{"formula": "film of Cu2CdSnS4 (001) [I-42m] on KDyS2 (10-14) [R-3m]", "xc": "ML-r²SCAN+rVV10 with HSE06 band edges", "remark": "4f levels left out", "VBO (Cu2CdSnS4 relative to KDyS2) [eV]": 0.5}
{"formula": "CaB2S4", "sg": "Cc", "case": "interstitial Ca, in the growth that favours it most", "xc": "ML-r²SCAN+rVV10 with HSE06 band edges", "remark": "further charges may be stable", "formation energy with the Fermi level at midgap [eV]": 3.8}
{"formula": "I41/amd Sn(100) on C2/m Y2Si2O7(110)", "xc": "ML-r²SCAN+rVV10", "remark": "this method failed a lab check", "separation work [J/m²]": 0.5}
{"formula": "amorphous 57.3B2O3-24.5Al2O3-18.2GeO2 (mol%)", "xc": "ML-r²SCAN+rVV10", "remark": "a learned potential made the glass", "E [GPa]": 48}
{"formula": "rhombohedral Zn17Ba2", "sg": "R-3m", "case": "(01-18)-oriented surface", "xc": "ML-r²SCAN", "work function φ [eV]": 3.3}
{"formula": "trigonal Th3P2Te", "sg": "P-3m1", "xc": "ML-r²SCAN", "B_0 [GPa]": 98}
{"formula": "hexagonal Ga2ZnCo3", "sg": "P6/mmm", "xc": "ML-r²SCAN", "plasma frequency ω_p [eV]": 3.4}
{"formula": "MgCd4Te5", "sg": "I-4m2", "case": "Dy on Mg's site", "xc": "ML-r²SCAN+rVV10 with HSE06 band edges", "remark": "further charges may be stable; 4f levels left out", "trap level E_t − E_v (0/+) [eV]": 1.8}